Predictions of a model fitted to DFT for materials that may not exist (not first-principles results):

Crystal; Theory; Remark; Estimated Tauc gap [eV]
amorphous As28Te72; ML-r²SCAN with HSE06's shift; "a learned potential made the glass; this method failed a lab check"; 0.63
aluminum germanium phosphorus oxide glass (Ge/(Al+Ge+P) = 0.3, P/(Al+Ge+P) = 0.29); ML-r²SCAN with HSE06's shift; "a learned potential made the glass; this method failed a lab check"; 5.40
Ti-Si-Ge-O glass (cation ratio Ti:Si:Ge = 80:13:7); ML-r²SCAN with HSE06's shift; "a learned potential made the glass; this method failed a lab check"; 4.13
Bi–Sb–Te–S glass (20 at.% Bi, 22 at.% Sb, 15 at.% Te and 43 at.% S); ML-r²SCAN with HSE06's shift; "a learned potential made the glass; this method failed a lab check"; 1.23
amorphous Co62Ti38 oxide; ML-r²SCAN with HSE06's shift; "a learned potential made the glass; this method failed a lab check"; 3.85
titanium niobium hafnium oxide glass (Nb/(Ti+Nb+Hf) = 0.33, Hf/(Ti+Nb+Hf) = 0.3); ML-r²SCAN with HSE06's shift; "a learned potential made the glass; this method failed a lab check"; 4.17
Si–Te–S glass (34 at.% Si, 54 at.% Te and 12 at.% S); ML-r²SCAN with HSE06's shift; "a learned potential made the glass; this method failed a lab check"; 1.30
zinc aluminum oxide glass (Al/(Zn+Al) = 0.29); ML-r²SCAN with HSE06's shift; "a learned potential made the glass; this method failed a lab check"; 2.87
aluminum yttrium silicon oxide glass (Y/(Al+Y+Si) = 0.17, Si/(Al+Y+Si) = 0.12); ML-r²SCAN with HSE06's shift; "a learned potential made the glass; this method failed a lab check"; 5.99
amorphous Si20Te48Se32; ML-r²SCAN with HSE06's shift; "a learned potential made the glass; this method failed a lab check"; 0.98
amorphous Ge34S58Te8; ML-r²SCAN with HSE06's shift; "a learned potential made the glass; this method failed a lab check"; 1.77
amorphous Hf96Ba4 oxide; ML-r²SCAN with HSE06's shift; "a learned potential made the glass; this method failed a lab check"; 5.49